Surrogate-model predictions

crystal, method, remark, reversible work per unit area to separate the interface into two free surfaces [J m⁻²]
Ta (110) deposited on rock salt-type LiCl (001), ML-estimated r2SCAN+rVV10, this method failed a lab check: a work of adhesion's change between two substrates, 0.35